crystal & space group & system & method & remark & result \\
\hline
monolayer Sb2Te3 on Y(0001) & - & - & ML-r²SCAN+rVV10 with HSE06 band edges & this method failed a lab check & φ$_{Bn}$ -0.13 eV \\
NaBaHgSb & P4/nmm & at 300 K & ML-r²SCAN+rVV10 & - & monoisotopic lattice thermal conductivity 0.73 W m-1 K-1 \\
CaTiSn(PO$_4$)$_3$ & R3c & - & ML-r²SCAN+U & - & m$_h$* 23.3 m₀ \\
Mg$_8$AgZn$_4$ & I4/m & - & ML-DFT-r2SCAN & - & predicted band-gap energy 0.00 eV \\
GdAu2O5 & C2/m & - & ML-DFT-r2SCAN & - & formation enthalpy -1.22 eV per atom \\
NaSn$_2$LaCl$_8$ & P2/m & - & ML-DFT-HSE06 & - & predicted band-gap energy 3.71 eV \\
Au$_3$S$_2$ & P$\bar{4}$2$_1$m & (110) face & ML-DFT-r2SCAN & - & work function Φ 5.52 eV \\
holmium aluminum garnet (Ho$_3$Al$_5$O$_{12}$) & - & - & ML-DFT-r2SCAN & - & m$_h$* 4.0 m₀ \\